Estimates, from a fitted model

Columns: ML-estimated lattice contribution to the thermal conductivity [W/m·K]; ML-estimated bulk modulus [GPa]
BeSiAs2 78 87
AgLuS2 1.38 66
Al0.75In0.25CuTe2 4.04 50
Se0.72S0.28 1.76 13.3
Nb3Ga0.3Sn0.7 5.5 172
Ce3InO0.2175S0.6525 2.39 57
Ba5In2Bi6 0.63 31.2
Dy0.68Tm0.32Ni0.74Bi1.76 1.64 76
Al0.08Ag0.01Bi1.92Se3 0.57 40.0
Na3Ba6Al2Sb7 0.86 31.5
Ba10Tb3Ti4N15 1.91 78
GaOSb 5.1 44.6
CeRh4B12 18.1 225
Tm2ScAg3Sn3 3.30 78
Hf0.9Se0.1TiAs 7.1 140
YbFe2Sb2 3.12 59